ML-r2SCAN predicts that orthorhombic Y3Cu6Si5 (yttrium copper silicide) in Immm, No. 71 has a smallest eigenvalue of the unscreened plasma frequency tensor of 2.97 eV.
ML-r2SCAN predicts that SrAgSb2 in Fmm2 has a smallest eigenvalue of the unscreened plasma frequency tensor of 2.02 eV.
ML-r2SCAN gives tetragonal YbPt2Si2 (ytterbium platinum silicide) in I4/mmm, No. 139 a smallest eigenvalue of the unscreened plasma frequency tensor of 3.99 eV.
ML-r2SCAN predicts that orthorhombic Y3Mg2Pt2RuAl in Amm2, No. 38 has a smallest eigenvalue of the unscreened plasma frequency tensor of 2.46 eV.
ML-r2SCAN gives BaFe2Ga9 in P6/mmm a smallest eigenvalue of the unscreened plasma frequency tensor of 2.12 eV.
ML-r2SCAN predicts that NbW5Al2 in P-4m2 has a smallest eigenvalue of the unscreened plasma frequency tensor of 3.54 eV.
ML-r2SCAN gives MgZn3Sn in Pmmn a smallest eigenvalue of the unscreened plasma frequency tensor of 6.09 eV.
ML-r2SCAN gives YCu2Zn9 in I41/amd a smallest eigenvalue of the unscreened plasma frequency tensor of 3.62 eV.
ML-r²SCAN+rVV10 predicts that Nb2SeS2 in Cmcm has a smallest eigenvalue of the unscreened plasma frequency tensor of 1.10 eV.
ML-r2SCAN predicts that tetragonal Zr2Sc2Sn2O (zirconium scandium tin oxide) in I4/mmm, No. 139 has a smallest eigenvalue of the unscreened plasma frequency tensor of 2.40 eV.
ML-r²SCAN+rVV10 gives monoclinic Si4Bi2P in C2/m, No. 12 a smallest eigenvalue of the unscreened plasma frequency tensor of 1.86 eV.
ML-r²SCAN+rVV10 predicts that monoclinic La6As3P2S in C2/m, No. 12 has a smallest eigenvalue of the unscreened plasma frequency tensor of 2.75 eV.
ML-r2SCAN gives Ca2ScIr4Ge3 in P-4m2 a smallest eigenvalue of the unscreened plasma frequency tensor of 2.80 eV.
ML-r2SCAN gives orthorhombic Ca-Ag-Cr compound CaAg4Cr in Cmmm, No. 65 a smallest eigenvalue of the unscreened plasma frequency tensor of 3.91 eV.
ML-r2SCAN predicts that tetragonal Sr-La-Ga-Ag compound Sr9La3Ga5Ag13 in P4/mmm, No. 123 has a smallest eigenvalue of the unscreened plasma frequency tensor of 1.94 eV.
ML-r2SCAN predicts that NbNiIr in P63/mmc has a smallest eigenvalue of the unscreened plasma frequency tensor of 2.54 eV.
ML-r2SCAN predicts that tetragonal La2Sc3Si9Ni4P4Ir8 in P-4m2, No. 115 has a smallest eigenvalue of the unscreened plasma frequency tensor of 1.75 eV.
ML-r2SCAN predicts that rhombohedral Sc-Pd-Au-Ga compound Sc4PdAu2Ga in R-3m, No. 166 has a smallest eigenvalue of the unscreened plasma frequency tensor of 4.41 eV.
ML-r2SCAN gives InSb4Te7 in P-3m1 a smallest eigenvalue of the unscreened plasma frequency tensor of 1.11 eV.
ML-r2SCAN gives tetragonal Y4ZrPo3As4Rh10 in P4/mmm, No. 123 a smallest eigenvalue of the unscreened plasma frequency tensor of 1.74 eV.
ML-r2SCAN predicts that Sr2PdZn3Sn4 in P-4m2 has a smallest eigenvalue of the unscreened plasma frequency tensor of 3.20 eV.
ML-r²SCAN+rVV10 predicts that tetragonal Pb2S2Te in I4/mmm, No. 139 has a smallest eigenvalue of the unscreened plasma frequency tensor of 1.92 eV.
ML-r2SCAN gives tetragonal Sr-Y-Al compound SrY2Al in P4/mmm, No. 123 a smallest eigenvalue of the unscreened plasma frequency tensor of 1.66 eV.
ML-r2SCAN gives tetragonal Y3Nb6Al16ZnCo3 in P4/mmm, No. 123 a smallest eigenvalue of the unscreened plasma frequency tensor of 1.78 eV.